Output of a DFT surrogate for possibly hypothetical materials:

Calculations on amorphous tellurium hafnium oxide (Te0.89Hf0.11O2) with ML-r2SCAN meta-GGA (remark: a learned potential made the glass) yield a static dielectric constant of 21.4.
Calculations on amorphous YNbAlLaOx (Y:Nb:Al:La = 48:34:13:5) with ML-r2SCAN meta-GGA (remark: a learned potential made the glass) yield a static dielectric constant of 19.9.
Calculations on amorphous Si0.393C0.25N0.357:H (16 at.% H, density 2.798 g/cm³) with ML-r2SCAN meta-GGA (remark: a learned potential made the glass) yield a static dielectric constant of 8.5.
With ML-r2SCAN meta-GGA, we obtain for amorphous In-B-O-N (cation ratio In:B = 59:41, N/(N+O) = 0.46) (remark: a learned potential made the glass) a static dielectric constant of 15.2.
With ML-r2SCAN meta-GGA, we obtain for amorphous tin indium gallium oxide (Sn0.47In0.43Ga0.1O1.735) (remark: a learned potential made the glass) a static dielectric constant of 15.1.
Calculations on amorphous AlBiNbOx (Al:Bi:Nb = 69:16:15) with ML-r2SCAN meta-GGA (remark: a learned potential made the glass) yield a static dielectric constant of 13.5.
Calculations on amorphous Si-Al-Y-O-N (cation ratio Si:Al:Y = 81:15:4, N/(N+O) = 0.66) with ML-r2SCAN meta-GGA (remark: a learned potential made the glass) yield a static dielectric constant of 8.2.
Calculations on amorphous tellurium silicon oxide (Te0.88Si0.12O2) with ML-r2SCAN meta-GGA (remark: a learned potential made the glass) yield a static dielectric constant of 20.2.
With ML-r2SCAN meta-GGA, we obtain for amorphous Y-Zr-O-N (cation ratio Y:Zr = 60:40, N/(N+O) = 0.39) (remark: a learned potential made the glass) a static dielectric constant of 23.0.
Calculations on amorphous Sn66Ti34 oxide with ML-r2SCAN meta-GGA (remark: a learned potential made the glass) yield a static dielectric constant of 17.5.
With ML-r2SCAN meta-GGA, we obtain for amorphous Ti-Lu-O-N (cation ratio Ti:Lu = 70:30, N/(N+O) = 0.44) (remark: a learned potential made the glass) a static dielectric constant of 28.8.
With ML-r2SCAN meta-GGA, we obtain for amorphous P59B41 oxynitride with 11% N (remark: a learned potential made the glass) a static dielectric constant of 4.58.
With ML-r2SCAN meta-GGA, we obtain for amorphous HfBSiYOx (Hf:B:Si:Y = 41:36:12:11) (remark: a learned potential made the glass) a static dielectric constant of 11.1.
Calculations on amorphous Ga–Ta–Si–Se (55 at.% Ga, 26 at.% Ta, 8 at.% Si and 11 at.% Se) with ML-r2SCAN meta-GGA (remark: a learned potential made the glass) yield a static dielectric constant of 18.1.
Calculations on amorphous SiZnTaOx (Si:Zn:Ta = 43:30:27) with ML-r2SCAN meta-GGA (remark: a learned potential made the glass) yield a static dielectric constant of 9.0.
Calculations on amorphous Ti65B26Ni9 oxynitride with 8% N with ML-r2SCAN meta-GGA (remark: a learned potential made the glass) yield a static dielectric constant of 20.5.
With ML-r2SCAN meta-GGA, we obtain for amorphous TiSiTaOx (Ti:Si:Ta = 73:19:8) (remark: a learned potential made the glass) a static dielectric constant of 19.9.
Calculations on amorphous TaWOx (Ta:W = 91:9) with ML-r2SCAN meta-GGA (remark: a learned potential made the glass) yield a static dielectric constant of 18.8.
Calculations on amorphous TaLaTiOx (Ta:La:Ti = 88:9:3) with ML-r2SCAN meta-GGA (remark: a learned potential made the glass) yield a static dielectric constant of 19.6.
With ML-r2SCAN meta-GGA, we obtain for amorphous W–Te–Se (9 at.% W, 43 at.% Te and 48 at.% Se) (remark: a learned potential made the glass) a static dielectric constant of 21.3.
Calculations on amorphous In52Co31Sn17 oxide with ML-r2SCAN meta-GGA (remark: a learned potential made the glass) yield a static dielectric constant of 15.5.
Calculations on amorphous hafnium tellurium silicon oxide (Te/(Hf+Te+Si) = 0.34, Si/(Hf+Te+Si) = 0.21) with ML-r2SCAN meta-GGA (remark: a learned potential made the glass) yield a static dielectric constant of 13.4.
Calculations on amorphous sodium oxide with ML-r2SCAN meta-GGA (remark: a learned potential made the glass) yield a static dielectric constant of 9.0.
Calculations on amorphous La57Zr38Ge5 oxide with ML-r2SCAN meta-GGA (remark: a learned potential made the glass) yield a static dielectric constant of 24.2.
Calculations on amorphous Si-B-O-N (cation ratio Si:B = 65:35, N/(N+O) = 0.46) with ML-r2SCAN meta-GGA (remark: a learned potential made the glass) yield a static dielectric constant of 5.19.
Calculations on amorphous In45Nb34Sn21 oxide with ML-r2SCAN meta-GGA (remark: a learned potential made the glass) yield a static dielectric constant of 17.9.
Calculations on amorphous Ba–Si–Se (22 at.% Ba, 14 at.% Si and 64 at.% Se) with ML-r2SCAN meta-GGA (remark: a learned potential made the glass) yield a static dielectric constant of 11.9.
Calculations on amorphous HfAlSiZrOx (Hf:Al:Si:Zr = 47:23:20:10) with ML-r2SCAN meta-GGA (remark: a learned potential made the glass) yield a static dielectric constant of 13.2.
With ML-r2SCAN meta-GGA, we obtain for amorphous AlSiHfOx (Al:Si:Hf = 57:23:20) (remark: a learned potential made the glass) a static dielectric constant of 9.0.
Calculations on amorphous Ti65Ga29Zn6 oxide with ML-r2SCAN meta-GGA (remark: a learned potential made the glass) yield a static dielectric constant of 22.8.
With ML-r2SCAN meta-GGA, we obtain for amorphous Ti-O-N (N/(N+O) = 0.82) (remark: a learned potential made the glass) a static dielectric constant of 34.9.
With ML-r2SCAN meta-GGA, we obtain for amorphous SiAlPOx (Si:Al:P = 75:14:11) (remark: a learned potential made the glass) a static dielectric constant of 4.08.